Estimated by a model fitted to DFT

When Ta on Zn's site next to a vacancy of Zn in zinc-blende ZnTe is calculated with ML-estimated HSE06 (remark: shallow levels aren't counted), the location of ε(-1/-2) above the valence band edge is 2.23 eV.
When a zinc atom occupying an indium site beside a S_O substitution in bixbyite In2O3 is calculated with ML-HSE06 (remark: shallow levels aren't counted), the ε(+3/+1) referenced to the valence band edge is 1.42 eV.
When the Be_Al-Li_Al pair in alpha-Al2O3 (space group R-3c) is calculated with ML-HSE06, the binding energy of the pair in charge state +2 is 0.53 eV.
We ran ML-predicted HSE06 on H at an interstitial site in the first coordination shell of P occupying one Sb site in zinc-blende GaSb (space group F-43m) (remark: shallow levels aren't counted) and found that its transition level above valence band (+1/-1) is 0.51 eV.
When an interstitial O atom next to the Ca-on-Si substitution in zinc-blende SiGe (space group F-43m) (an ordered alloy) is calculated with ML-predicted HSE06 (remark: shallow levels aren't counted), the E(0/-1) − E_VBM is 0.5 eV.
We ran estimated HSE06 on substitutional B on the Ca site in the first coordination shell of substitutional Nb on the Ca site in fluorite CaF2 (remark: shallow levels aren't counted) and found that its -2/-3 charge-state transition energy above the VBM is 9.33 eV.
When C on Zr's site next to Y on Zr's site in monoclinic ZrO2 (space group P21/c) is calculated with ML-predicted HSE06 (remark: shallow levels aren't counted), the transition level below conduction band (+1/0) is 4.48 eV.
When a complex of substitutional chlorine on the carbon site and a vanadium interstitial in zinc-blende SiC is calculated with ML-estimated HSE (remark: shallow levels aren't counted), the (4+/3+) defect level above the top of the valence band is 0.25 eV.
When Se on Si's site next to interstitial Cu in c-Si is calculated with ML-predicted HSE06, the binding energy (Fermi level at the valence band's top) is -0.68 eV.
We ran surrogate HSE06 on a complex of F at an O site and Na at a Hf site in Hf0.5Zr0.5O2 in hafnia's polar orthorhombic form, with Hf and Zr in alternate (001) planes (remark: shallow levels aren't counted) and found that its E(0/-2) − E_VBM is 1.41 eV.
We ran surrogate r2SCAN on Ca on interstitial sites in the +2 charge state in WSe2 (bulk 2H) and found that its migration barrier is 1.51 eV.
When the La_W-Se_S pair in 2H-WS2 is calculated with ML-predicted HSE06, the equilibrium binding energy at the conduction band's bottom is -0.04 eV.
We ran ML-estimated HSE06 on a single Mn atom replacing Hf and the H interstitial on neighbouring sites in HfO2 (space group Pca21) and found that its reaction energy gain for Mn_Hf(-2) + H_i(-1) → Mn_Hf–H_i(-3) is -0.05 eV.
We ran surrogate HSE06 on a complex of a N_O substitution and substitutional P on the Ti sublattice in anatase TiO2 and found that its complex binding energy, N_O(+5) + P_Ti(+1) → N_O–P_Ti(+6) is 0.8 eV.
When Co migration by the interstitial mechanism in MgO (space group Fm-3m) (rock-salt, charge +2) is calculated with ML-r2SCAN, the energy barrier for diffusion (excluding formation) is 0.53 eV.
We ran surrogate HSE06 on an extra La atom between lattice sites next to P substituting for O in hexagonal La2O3 and found that its binding energy (positive if they attract) (P_O(+5) + La_i(+3) → P_O–La_i(+8)) is -1.65 eV.
We ran surrogate HSE06 on an extra Cu atom between lattice sites adjacent to interstitial Cu in cubic diamond (C) and found that its energy gain upon Cu_i(0) + Cu_i(+1) → Cu_i–Cu_i(+1) is 0.86 eV.
When W at a site normally held by Y as a nearest neighbour of Ti substituting for Y in bixbyite Y2O3 is calculated with ML-estimated HSE06, the complex binding energy for total charge +1 is 0.45 eV.
When a complex of Cd at a Ga site and a La atom occupying an In site in crystalline InGaZnO4, with Ga and Zn ordered in rows is calculated with ML-predicted HSE06, the binding energy at E_F = mid-gap is 0.04 eV.
We ran ML-estimated HSE06 on Mo migration by the interstitial mechanism in Cu2O (space group Pn-3m) (cuprite, charge 0) and found that its rate-limiting migration barrier is 0.76 eV.
We ran ML-estimated HSE06 on a single N vacancy and a vacant N site on neighbouring sites in beta-Si3N4 and found that its fixed-charge binding energy (q = -4) is -0.06 eV.
When the first-neighbour pair formed by Fe occupying one Ga site and a single Sc atom replacing Ga in β-Ga2O3 is calculated with estimated HSE06, the binding energy evaluated at the conduction band's bottom is 0.08 eV.
When a single Te atom replacing O as a nearest neighbour of one C atom in an interstitial position in α-quartz SiO2 is calculated with surrogate HSE06, the complex binding energy, Te_O(0) + C_i(0) → Te_O–C_i(0) is 1.61 eV.
When a nearest-neighbor pair of a Co interstitial and As at an O site in wurtzite ZnO is calculated with ML-predicted HSE06 (remark: shallow levels aren't counted), the ε(+3/+2) − E_V is 0.12 eV.
When the As_P-Cl_i complex in zinc-blende InP is calculated with surrogate HSE06, the equilibrium binding energy at the valence band's top is 0.18 eV.
When a vacant aluminum site beside a vacant aluminum site in wurtzite AlN is calculated with ML-predicted HSE06, the binding energy when E_F lies at the conduction band's bottom is -2.89 eV.
We ran ML-HSE06 on H migration by the interstitial mechanism in GaN (space group P63mc) (wurtzite, charge -1) and found that its hopping barrier for long-range diffusion is 1.7 eV.
We ran ML-HSE06 on a complex of one Mn atom in place of a host Sc atom and one F atom in place of a host O atom at nearest-neighbour separation in bixbyite Sc2O3 and found that its binding energy (positive if they attract) (F_O(+1) + Mn_Sc(-2) → F_O–Mn_Sc(-1)) is 0.99 eV.
When vacancy-assisted Ta on Zn sites (with V_Zn) with charge -1 in zinc-blende ZnS is calculated with estimated r2SCAN, the migration enthalpy is 1.67 eV.
When the As_Mo-Re_Mo pair in 2H-MoS2 is calculated with surrogate HSE06, the defect-pair binding energy for As_Mo(-1) + Re_Mo(+1) → As_Mo–Re_Mo(0) is 0.43 eV.
When Li on the Ga sublattice immediately neighbouring the Al_Ga substitutional defect in CuAu-I ordered InGaAs2 (space group P-4m2) (an ordered alloy) is calculated with estimated HSE06 (remark: shallow levels aren't counted), the -1/-2 ionization level above the VBM is 0.23 eV.
When a nearest-neighbor pair of a Mo atom occupying a Ga site and F on the As site in zinc-blende GaAs is calculated with surrogate HSE06 (remark: shallow levels aren't counted), the position of the +3/+2 level above the VBM is 0.17 eV.